Surrogate-model predictions for real and hypothetical materials:

formula  symmetry  method  predicted gap at face [eV]
K₂Se₅(010) surface  P2₁2₁2₁, No. 19  ML-r2SCAN+rVV10  0.89
SrCaIn₄O₈(011̄2) surface  R3m, No. 160  ML-r²SCAN  1.61